Machine-learning estimates, not calculations

m-HfO$_{2}$, Se-W pair (Se$_\text{O}$–W$_\text{Hf}$) by ML-predicted HSE06 hybrid DFT (remark: shallow levels aren't counted) → E$_{c}$ − ε(6+/4+) 4.89 eV
alpha-Al2O3 (R-3c), La on Al's site next to Sn on Al's site by ML-predicted HSE06 hybrid DFT (remark: shallow levels aren't counted) → ε(−/2−) − E$_{v}$ 8.08 eV